Estimates from a network trained on simulations for known or invented materials (not simulated directly):

- ZrRh3 (space group Pm-3m), (110) facet: ML-r2SCAN work function 4.18 eV
- La3Y3Se4S4 (space group P4/mmm), (100) surface: ML-r2SCAN+rVV10 work function 2.98 eV
- Ta5In2C3 (space group R-3m), (01-12) facet: ML-r2SCAN work function 3.94 eV
- YSc3C2O2 (space group P312), (11-22) facet: ML-r2SCAN work function 2.81 eV
- RhCr (space group Pm-3m), (211) surface: ML-r2SCAN work function 4.26 eV
- HoPt8 (space group I4/mmm), (211) facet: ML-r2SCAN work function 4.76 eV
- Nb2In (space group Pnma), (100) facet: ML-r2SCAN work function 4.07 eV
- SrY7Si14As2Ir16 (space group P4mm), (001) surface: ML-r2SCAN work function 2.77 eV
- GeTe2 (space group P-3m1), (10-11) facet: ML-r2SCAN+D4 work function 5.00 eV
- RhLa (space group P63/mmc), (11-20) facet: ML-r2SCAN work function 2.79 eV
- Sc4Ca5 (space group P-6m2), (21-30) facet: ML-r2SCAN work function 2.86 eV
- Zr2PtGe2 (space group C2/m), (11-1) surface: ML-r2SCAN work function 3.75 eV
- Zr3TiAl5 (space group P-62m), (30-32) facet: ML-r2SCAN work function 3.99 eV
- Th2CoAl3 (space group P63/mmc), (11-20) facet: ML-r2SCAN work function 3.65 eV
- Mg2Ag6Ga (space group P-62m), (0001) facet: ML-r2SCAN work function 4.12 eV
- Ca6Pd5Cu (space group Immm), (110) surface: ML-r2SCAN work function 2.79 eV